Properties predicted by machine learning for known or invented materials (not first-principles results).

When CdBeSn2P4 (space group I-4) is calculated with ML-r2SCAN+rVV10, the ρ_calc is 4.46 g cm⁻³.
We ran ML-r²SCAN on La2As5Sn3 (space group P4/mmm) and found that its ρ_calc is 6.57 g cm⁻³.